Estimated by a model fitted to DFT

Crystal & Functional & Remark & Work of separation [J/m²] \\
\hline
TbHg(100) [Pm$\bar{3}$m] deposited on BaSrTi$_2$O$_6$(110) [I4mm] [perovskite (100)] & ML-predicted r²SCAN+rVV10 & this method failed a lab check: work of separation & 2.34 \\
ScNi$_2$(111) [Fd$\bar{3}$m] deposited on RuAl(111) [Pm$\bar{3}$m] & ML-predicted r²SCAN+rVV10 & - & 4.46 \\